Machine-learning estimates for materials that may not exist (not simulated directly).

## Fe₆₂Co₃₁B₃Hf₄ metallic glass
ML-r²SCAN results
remark: a learned potential made the glass
gravimetric density: 8.4 g/cm³

## C₆Tc₂Ti₇ [P1, No. 1]
ML-r²SCAN results
modulus of elasticity in shear: 144 GPa

## amorphous SiO2/HfO2 with an oxide layer of Y
ML-r²SCAN results
remark: a learned potential made the glass; this method failed a lab check; the HfO2 is largely crystalline
Vth change: -0.39 V

## Zr3MoN6 [Cmc21], (010) surface, from the bulk band edges
ML-HSE results
E_vac − E_VBM: 6.7 eV